- NaNdBr4 in P213, #198: ML-r²SCAN electronic contribution to the dielectric constant from r2SCAN 3.6
- NaAgNi2V2O8 in P-1, #2: ML-HSE predicted bandgap 3.7 eV
- P6222 NbGe2(10-10)/Fm-3m Fe3Al(110) interface: ML-r²SCAN+rVV10 (remark: this method failed a lab check) interfacial work of separation 3.4 J m⁻²
- Ta in contact with AlGaSb2(110): ML-r²SCAN interface energy per unit area 0.8 J m⁻²
- Mn4Ga3Si3SnGe in P-6m2, #187: ML-r²SCAN Drude plasma energy ħΩ_p 3.3 eV
- IrZn4C3 in P-1, #2, Zn/Ir site exchange, charge: 0: ML-r²SCAN swap energy ΔE_swap for two nearby atoms 1.8 eV
- CuHg2BS4 in Pmn21, #31: ML-r²SCAN static dielectric constant κ 17
- amorphous silicon aluminum titanium oxynitride (Si0.73Al0.17Ti0.1O1.209N0.47): ML-r²SCAN (remark: a learned potential made the glass) per-atom formation energy -2.4 eV/atom
- AgAuSiSe3 in Cc, #9: ML-r²SCAN shear modulus G 13 GPa
- BaCo2Ge2 in Fddd, #70: ML-r²SCAN bulk modulus 68 GPa
- amorphous Al72La15Si13 oxynitride with 50% N: ML-r²SCAN+rVV10 (remark: a learned potential made the glass) density (d) 3.8 g/cm3
- In5GaS7 in P21/m, #11, Ga on the In site: ML-HSE (remark: further charges may be stable) (+/0) CTL above the VBM 0.0 eV
- Gd3SiON3H2 in Cmc21, #36: ML-r²SCAN hole effective mass m_h* 1.5 m0
- Ba0.5Ca0.5GeO3/SrSn0.5Ge0.5O3 on KNbO3(001): an ML model of a dielectric-dependent hybrid + SOC (remark: this method failed a lab check) ΔE_c (SrSn0.5Ge0.5O3 relative to Ba0.5Ca0.5GeO3) 1.2 eV
- MgTi24Al2(201) in Cmcm, #63: ML-r²SCAN electron work function 3.8 eV
- TmHfN2 in Fd-3m: ML-r²SCAN heat of formation -2.1 eV/atom